ML-DFT-r2SCAN predicts that the (110) surface plane of Zr$_4$In intermetallic (Imma) has an E$_{vac}$ − E$_F$ of 3.87 eV.